crystal & theory & remark & mass density [g/cc] \\
\hline
amorphous Si42Ge36Mg22 oxide & ML-r2SCAN+rVV10 & a learned potential made the glass & 3.1 \\
a-Si$_{0.54}$Hf$_{0.46}$O$_{1.5}$N$_{0.33}$ & ML-r2SCAN+rVV10 & a learned potential made the glass & 5.7 \\
a-Hf$_{0.72}$Sr$_{0.28}$O$_{1.25}$N$_{0.31}$ & ML-r2SCAN+rVV10 & a learned potential made the glass & 8.0 \\
a-In$_{29}$Ge$_{24}$Te$_{47}$ (at.%) & ML-r2SCAN+rVV10 & a learned potential made the glass & 5.8 \\
amorphous Hf61Mo39 oxynitride with 10% N & ML-r2SCAN+rVV10 & a learned potential made the glass & 7.7 \\
amorphous Ti66Bi34 oxide & ML-r2SCAN+rVV10 & a learned potential made the glass & 5.9 \\
amorphous S60Nb24Ti16 oxide & ML-r2SCAN+rVV10 & a learned potential made the glass & 3.4 \\
amorphous La62Sr38 oxide & ML-r2SCAN+rVV10 & a learned potential made the glass & 5.5 \\
a-(SiO$_{2}$)$_{0.883}$(B$_{2}$O$_{3}$)$_{0.073}$(Y$_{2}$O$_{3}$)$_{0.045}$ & ML-r2SCAN+rVV10 & a learned potential made the glass & 2.4 \\
amorphous Y65Ta35 oxide & ML-r2SCAN+rVV10 & a learned potential made the glass & 6.5 \\
a-(Li$_{2}$O)$_{0.515}$(HfO$_{2}$)$_{0.485}$ & ML-r2SCAN+rVV10 & a learned potential made the glass & 5.7 \\
a-SnO$_{2}$–In$_{2}$O$_{3}$–Ga$_{2}$O$_{3}$ (66.7 mol% SnO$_{2}$, 26.7 mol% In$_{2}$O$_{3}$, 6.7 mol% Ga$_{2}$O$_{3}$) & ML-r2SCAN+rVV10 & a learned potential made the glass & 6.6 \\
amorphous Si76Mg14B10 oxynitride with 53% N & ML-r2SCAN+rVV10 & a learned potential made the glass & 2.7 \\
a-Y$_{0.65}$Si$_{0.27}$Mg$_{0.08}$O$_{1.12}$N$_{0.32}$ & ML-r2SCAN+rVV10 & a learned potential made the glass & 4.5 \\
amorphous B55Ti20Si15Mg10 oxide & ML-r2SCAN+rVV10 & a learned potential made the glass & 2.5 \\
amorphous Mo51Bi49 oxide & ML-r2SCAN+rVV10 & a learned potential made the glass & 6.8 \\
amorphous Hf62Ni38 oxide & ML-r2SCAN+rVV10 & a learned potential made the glass & 8.7 \\
amorphous Zr$_{35}$Ti$_{32}$Si$_{33}$ alloy (at.%) & ML-r2SCAN & a learned potential made the glass & 5.2 \\
amorphous Ta74Hf21Zr5 oxide & ML-r2SCAN+rVV10 & a learned potential made the glass & 7.8 \\
a-(ZrO$_{2}$)$_{0.788}$(Sc$_{2}$O$_{3}$)$_{0.17}$(La$_{2}$O$_{3}$)$_{0.042}$ & ML-r2SCAN+rVV10 & a learned potential made the glass & 5.2 \\
a-Zr$_{0.93}$B$_{0.07}$O$_{1.79}$N$_{0.11}$ & ML-r2SCAN+rVV10 & a learned potential made the glass & 5.4 \\
a-Ge$_{0.9}$Y$_{0.1}$O$_{0.6}$N$_{0.9}$ & ML-r2SCAN+rVV10 & a learned potential made the glass & 4.8 \\
amorphous Al70Hf15Mg15 oxide & ML-r2SCAN+rVV10 & a learned potential made the glass & 4.4 \\
a-(SiO$_{2}$)$_{0.63}$(La$_{2}$O$_{3}$)$_{0.171}$(Nb$_{2}$O$_{5}$)$_{0.11}$(Y$_{2}$O$_{3}$)$_{0.089}$ & ML-r2SCAN+rVV10 & a learned potential made the glass & 4.3 \\